## SrSc2Se4 [Pnma, no. 62]
ML-DFT-r2SCAN results
r2SCAN-calculated ε_inf: 7.36

## cubic CdSe (100) on orthorhombic In4Te3 (010)
ML-r2SCAN+rVV10 results
remark: this method failed a lab check
work of separation: 0.45 J m⁻²